These calculated values have been blurred a little, so none is exact

monoclinic HfO2, interstitial H beside a W atom occupying a Hf site by approximate HSE06 (remark: some electrons of W_Hf–H_i(-2) may be the host's own; some electrons of W_Hf–H_i(-3) may be the host's own) => -2/-3 charge-state transition energy above the VBM 4.97 eV